Surrogate-model predictions

- Cu3NbS4(110) [P-43m]/RuAs2(010) [Pnnm] interface: ML-r2SCAN+rVV10 work of separation per unit area 1.03 J/m2
- SrAgP(10-10) [P6_3/mmc]/KLaS2(10-14) [R-3m] interface: ML-r2SCAN+rVV10 work of separation per unit area 0.67 J/m2